Machine-learning estimates, not calculations

When hexagonal Ti2AlC(0001) with a hexagonal C(0001) overlayer is calculated with ML-r²SCAN+rVV10, the work of separation is 2.7 J/m².